Rough figures, taken from calculations and perturbed at random

[approximate HSE06 hybrid DFT] o-hafnium oxide [Pca2_1], Si-on-Hf substitution complexed with a Ta-on-Hf substitution (remark: some electrons of Si_Hf–Ta_Hf(-4) may be the host's own; the host may rearrange around Si_Hf–Ta_Hf(-4)): ε(2−/4−) − Ev = 5.42 eV